Estimates, from a fitted model

For each compound: ML-estimated C11 [GPa]; ML-estimated thermal conductivity [W/mK]; ML-estimated bulk modulus K [GPa]; ML-estimated mean atomic volume [Å³]; ML-estimated rigidity [GPa]
Ni₀.₅₃Au₀.₄₇ = 220 71 175 13.78 49
La₄RuRh₃ = 110 13.8 80 23.0 21
Ag0.94Au0.06 = 130 317 108 17.05 32
KH₄Tl = 22 1.57 11.9 17.46 6.6
Mn₂.₄₃Fe₀.₄₆₀₆Ga₀.₀₀₉₄Ca₀.₁₂Al₁.₉₈Si₃O₁₂ = 310 4.25 178 9.82 100
SrP₂F₁₂ = 33 1.35 19.4 14.20 11
CaH2S2 = 48 7.1 20.8 18.38 12
hexagonal Ga₀.₃₈Y₀.₆₂N [P6₃mc, #186] = 230 4.67 145 14.06 68